Formula	Functional	Remark	Electron injection barrier [eV]
PdCoO2 deposited on 3C-SiC (110)	ML-r2SCAN with HSE06 band edges	this method failed a lab check	0.38
MgCu2 deposited on 6H-SiC (0001)	ML-r2SCAN with HSE06 band edges	this method failed a lab check	1.31
Pd2As deposited on AlGaN2 (10-10)	ML-r2SCAN with HSE06 band edges	this method failed a lab check	2.23
La2Sb deposited on diamond (111)	ML-r2SCAN with HSE06 band edges	this method failed a lab check	3.90
ScGa2 on 4H-SiC(000-1)	ML-r2SCAN with HSE06 band edges	this method failed a lab check	1.33
Pd2B deposited on diamond (111)	ML-r2SCAN with HSE06 band edges	this method failed a lab check	4.29
Ir deposited on 4H-SiC (000-1)	ML-r2SCAN with HSE06 band edges	this method failed a lab check	1.08
Y5Si3 deposited on ZnO (10-10)	ML-r2SCAN with HSE06 band edges	this method failed a lab check	-0.26
LaRh2 deposited on Si (100), with Sr segregated at the interface	ML-r2SCAN with HSE06 band edges	this method failed a lab check	0.46
VB deposited on AlSb (001)	ML-r2SCAN with HSE06 band edges	this method failed a lab check	0.99
Ti2Ga on GaSb(001)	ML-r2SCAN with HSE06 band edges	this method failed a lab check	0.44
Mo8P5 deposited on AlGaN2 (0001)	ML-r2SCAN with HSE06 band edges	this method failed a lab check	1.70